{"compound": "junction between AgNbO₃ and K₀.₅Ag₀.₅Ta₀.₅Nb₀.₅O₃, pseudomorphic on SrTiO₃(001)", "method": "an ML model of a dielectric-dependent hybrid+SOC", "remark": "this method failed a lab check", "valence-band edge of AgNbO₃ above that of K₀.₅Ag₀.₅Ta₀.₅Nb₀.₅O₃ [eV]": 0.51}
{"compound": "SiMgON glass (21 at.% Si, 20.2 at.% Mg, 52.4 at.% O and 6.5 at.% N)", "method": "ML-DFT-r2SCAN", "remark": "a learned potential made the glass", "ΔE_f [eV atom⁻¹]": -2.70}
{"compound": "CsLiAg₂Te₂", "space_group": "P1", "method": "ML-r²SCAN+rVV10", "rigidity modulus [GPa]": 11.7}
{"compound": "takedaite (calcium orthoborate)", "system": "substitutional Si on the B site (SiB)", "method": "ML-DFT-HSE06", "remark": "further charges may be stable", "transition level ε(+/0) measured from the VBM [eV]": 3.49}